1. TaVMn2 (Fm-3m): ML-r2SCAN meta-GGA G 124 GPa
2. Ba4AuP2 (Imma, orthorhombic): ML-r2SCAN+rVV10 G 10 GPa